Estimated by a model fitted to DFT

1. monoclinic HfO2 (P21/c), interstitial C next to interstitial Fe: ML-predicted HSE06 binding energy of the complex (positive means attraction) for (C_i-Fe_i)[2-] from C_i[2-] + Fe_i[0] 0.9 eV
2. monoclinic gallium sesquioxide, N interstitial adjacent to a Li-for-Ga substitution: ML-HSE06 binding energy of the complex (positive means attraction) for Fermi level at the host's own trapped hole's level 1.81 eV
3. 4H-carborundum, Cl-for-Si substitution adjacent to a Cl-for-C substitution: ML-HSE06 binding energy of the complex (positive means attraction) for (Cl_C-Cl_Si)[4+] from Cl_C[3+] + Cl_Si[+] 0.28 eV
4. diamond cubic elemental silicon, Mn interstitial adjacent to substitutional P: ML-HSE06 binding energy of the complex (positive means attraction) for E_F at the CBM 0.38 eV
5. alpha-gallium mononitride, Co interstitial adjacent to a P-for-N substitution: surrogate HSE06 binding energy of the complex (positive means attraction) for E_F at the VBM 0.34 eV
6. alpha-aluminum(III) oxide, vanadium interstitial adjacent to a Mg-for-Al substitution: surrogate HSE06 binding energy of the complex (positive means attraction) for E_F at the VBM 0.72 eV
7. h-boron nitride (P6_3/mmc, No. 194), Re-for-B substitution adjacent to a Ga-for-B substitution: ML-HSE06 binding energy of the complex (positive means attraction) for (Ga_B-Re_B)[2+] from Ga_B[0] + Re_B[2+] 0.29 eV
8. bixbyite diindium trioxide (Ia-3, No. 206), Ni interstitial adjacent to a Nb-for-In substitution: ML-estimated HSE06 binding energy of the complex (positive means attraction) for neutral pair from neutral constituents 0.13 eV
9. diamond-cubic Ge (Fd-3m), B on Ge's site next to interstitial Na: ML-HSE06 binding energy of the complex (positive means attraction) for (B_Ge-Na_i)[0] from B_Ge[-] + Na_i[+] 0.26 eV